Source of all values: a machine-learned model estimating the named method's output, not calculations or measurements. Some random noise has been added.

For a single Sb atom replacing Si immediately neighbouring a single Li atom replacing Si in SiGe, ordered as zinc blende (the real alloy is random), the association energy (energy released on pairing, with all species neutral) expected from estimated HSE06 is about 1.3 eV.
As for Pd substituting for Si with Sr substituting for Si as its nearest neighbour in SiGe, ordered as zinc blende (the real alloy is random), the pair stabilization energy (energy saved by combining two neutral defects into a neutral complex) with estimated HSE06 comes out at 1.4 eV.
For a vacancy left by a missing Ge atom adjacent to Nb at an interstitial site in SiGe, ordered as zinc blende (the real alloy is random), the pair dissociation energy (energy needed to split the neutral pair into isolated neutral defects) at the estimated HSE06 level of theory is 2.6 eV.
Note on Ni occupying one Si site and S substituting for Si side by side in silicon: binding energy (cost of moving the two defects far apart, all species neutral) with estimated HSE06 is 2.21 eV.
Estimated HSE06 predicts the binding energy (neutral pair relative to its separate neutral parts, positive if bound) for the N interstitial and Ta substituting for Si in adjacent positions in the SiGe lattice to be about 2.4 eV.
System: Zr substituting for Ge directly beside the Re_Ge substitutional defect in SiGe (remark: all defects neutral); functional: estimated HSE06; defect-defect binding energy: about 1.0 eV.
Checked the estimated HSE06 binding energy (neutral pair relative to its separate neutral parts, positive if bound) for Fe at an interstitial site next to one Mg atom in place of a host Ge atom in SiGe, ordered as zinc blende (the real alloy is random) and got about 2.0 eV.
For reference, the estimated HSE06 defect-defect binding energy for a single Mo interstitial and Ta at an interstitial site on neighbouring sites in Ge (remark: all defects neutral) is about 1.34 eV.
The neutral binding energy (referenced to the two isolated neutral defects, positive if pairing is favoured) that estimated HSE06 assigns to Y at a site normally held by Si as a nearest neighbour of one Ru atom in place of a host Si atom in SiGe, ordered as zinc blende (the real alloy is random) is 0.5 eV.
Method: estimated HSE06; property: defect-pair binding energy (all species neutral, positive for attraction); structure: interstitial C with one Pd atom in an interstitial position as its nearest neighbour in SiGe; value: 1.5 eV.
The neutral-pair binding energy for a complex of an interstitial Pd atom and interstitial vanadium at nearest-neighbour separation in SiGe, ordered as zinc blende (the real alloy is random), according to estimated HSE06, is about 1.2 eV.
Based on estimated HSE06, the neutral complex binding energy for the first-neighbour pair formed by Ru at an interstitial site and Sn on the Si sublattice in Si is estimated at about 0.2 eV.
For Na substituting for Ge next to N at an interstitial site in Ge, the neutral-state binding energy expected from estimated HSE06 is about 2.3 eV.
The estimated HSE06 result for the total binding energy (fully separated minus clustered, neutral charge states throughout) of the vacancy-centred ZnC2V cluster in silicon is 2.15 eV.
